compound; space group; theory; reflectivity at the bottom of the spectral dip [%]
triclinic LiIn4As7Ru2Pt4; P-1; ML-r²SCAN; 45.8
hexagonal Sr3AlPd2Sn3; P-62m; ML-r²SCAN; 45.5
AlPtAuSn; F-43m; ML-r²SCAN; 63.1
tetragonal RaMnBi2; P4/nmm; ML-r2SCAN+rVV10; 28.6
orthorhombic Sr4Cu8Si7P; Cmmm; ML-r²SCAN; 39.1
MgCo6Al5; Immm; ML-r²SCAN; 39.0
cubic PdIn2; Fm-3m; ML-r²SCAN; 48.6
monoclinic Ru2Mn9; P21/c; ML-r²SCAN; 52.2
Zr20Hg3Sb10; P31m; ML-r²SCAN; 40.9
tetragonal La2Sc3Ni2AgC5; P-4m2; ML-r²SCAN; 36.7
orthorhombic TiMg6Al6; Immm; ML-r²SCAN; 68.2
orthorhombic Yb6Cr2Ni23Rh3; Pmm2; ML-r²SCAN; 56.7
tetragonal Ba4Pd2Au; I-42d; ML-r²SCAN; 30.8
tetragonal HfIn2SiPt12; I-4m2; ML-r²SCAN; 55.4
tetragonal Hf2Ti4In2Fe3Au; I4mm; ML-r²SCAN; 48.3
Zn4Ga4Ge3; P-1; ML-r²SCAN; 70.3
rhombohedral Pd3Si4In; R-3m; ML-r²SCAN; 49.4
Mg4W; R-3m; ML-r²SCAN; 69.4
rhombohedral Rh3FeCo4; R-3m; ML-r²SCAN; 59.7
orthorhombic PAuZn4; Cmcm; ML-r²SCAN; 50.4
tetragonal AlZn4GaPt; I4/mmm; ML-r²SCAN; 60.8
Sr3SbO; Pm-3m; ML-r2SCAN+rVV10; 5.8
tetragonal MgPt9Ga2; P4/mmm; ML-r²SCAN; 55.8
cubic ScTiRuPt; F-43m; ML-r²SCAN; 44.4
Ca8Ga3Si3Pd2; I4mm; ML-r²SCAN; 42.1
Bi2GaSnTe6; Ibam; ML-r2SCAN+rVV10; 48.8
orthorhombic MgPdIn3; Cmcm; ML-r²SCAN; 70.5
monoclinic Ba2RhIn2; C2/m; ML-r²SCAN; 45.1
tetragonal Ag2MgAsS4; I-4; ML-r2SCAN+rVV10; 20.9
tetragonal Sc3Rh2In; P4/mmm; ML-r²SCAN; 38.0
tetragonal ZrGe2AgN; P4/mmm; ML-r²SCAN; 50.9
tetragonal Mn3Ga3AgPd6; P4/mmm; ML-r²SCAN; 43.3